| crystal | symmetry | case | functional | remark | result |
|---|---|---|---|---|---|
| amorphous Al43Si22Sr19La16 oxide | - | - | ML-HSE06 | a learned potential made the glass | predicted E_gap (incl. tail states) 5.3 eV |
| VLa4P3O16 | I4_1/a | Mn_La | ML-HSE06 | further charges may be stable | transition level ε(-/0) measured from the VBM 1.4 eV |
| amorphous SiO2/HfO2 with a mixed-oxide dipole layer (50% V, 50% Nb, 3.6×10¹⁴ cations/cm²) | - | - | ML-r²SCAN | a learned potential made the glass; this method failed a lab check; the HfO2 is largely crystalline | threshold voltage shift ΔV_th -0.27 V |
| orthorhombic Sr2Sn(100) deposited on cubic GaSb(110) | - | - | ML-r2SCAN+rVV10 with HSE06 band edges | - | barrier height for holes going from Sr2Sn to GaSb 0.0 eV |
| trigonal TiS2(0001) deposited on zircon-type ZrSiO4(100) | - | - | ML-r2SCAN+rVV10 with HSE06 band edges | - | barrier height for holes going from TiS2 to ZrSiO4 2.7 eV |
| Ni3Sn4/InGaP2(001) | - | - | ML-r²SCAN | - | interfacial energy 0.8 J/m2 |
| interface of InP with InGaAs (62.5% In) (substrate: GaAs0.8125Sb0.1875(001)) | - | - | ML-HSE06 with spin–orbit coupling | this method failed a lab check | barrier height for electrons going from InP to In0.625Ga0.375As -0.3 eV |
| TcCs2ICl3 | I4mm | - | ML-r2SCAN+rVV10 | - | CBM effective mass 9 m₀ |